Task: estimate the ML-r²SCAN+rVV10 result for a TiS2(0001) [P-3m1]/BaSe(100) [Fm-3m] stack (remark: this method failed a lab check).
Answer: work of separation 0.4 J/m²

Task: estimate the ML-r²SCAN+rVV10 result for I4/mcm TlInSe2(211) on Pm-3m Ni3Si(100) (remark: this method failed a lab check).
Answer: work of separation 2.2 J/m²

Q: What does ML-r²SCAN+rVV10 give for Fm-3m PbS(100) on P-3m1 Ba3MgTa2O9(11-20) (remark: this method failed a lab check)?
A: The work of separation is 0.7 J/m².

Q: What does ML-r²SCAN+rVV10 give for an Y4C5(010) [Pbam]/SiC(110) [F-43m] stack (remark: this method failed a lab check)?
A: The work of separation is 2.8 J/m².

Q: What does ML-r²SCAN+rVV10 give for P4/mmm CoPt(100) on R-3m RbNdSe2(10-14) (remark: this method failed a lab check)?
A: The work of separation is 1.5 J/m².

Q: What does ML-r²SCAN+rVV10 give for R-3m Ba2NF(10-14) on P4/nmm ThOS(001) (remark: this method failed a lab check)?
A: The work of separation is 0.7 J/m².

Task: estimate the ML-r²SCAN+rVV10 result for a NbN(100) [Fm-3m]/Ge(111) [Fd-3m] stack (remark: this method failed a lab check).
Answer: work of separation 1.6 J/m²

Q: What does ML-r²SCAN+rVV10 give for a Ta(110) [Im-3m]/CuInSe2(110) [I-42d] stack (remark: this method failed a lab check)?
A: The work of separation is 2.6 J/m².

Task: estimate the ML-r²SCAN+rVV10 result for an InSe(0001) [P63/mmc]/FeGa3(101) [P42/mnm] stack (remark: this method failed a lab check).
Answer: work of separation 0.6 J/m²

Q: What does ML-r²SCAN+rVV10 give for an YMg(110) [Pm-3m]/Cu2S3(110) [Fdd2] stack (remark: this method failed a lab check)?
A: The work of separation is 3.8 J/m².

Q: What does ML-r²SCAN+rVV10 give for R-3m Bi2Te2Se(0001) on P63mc MgTe(11-20) (remark: this method failed a lab check)?
A: The work of separation is 0.2 J/m².

Q: What does ML-r²SCAN+rVV10 give for Fm-3m NbN(100) on P-3m1 SrMg2As2(0001) (remark: this method failed a lab check)?
A: The work of separation is 1.0 J/m².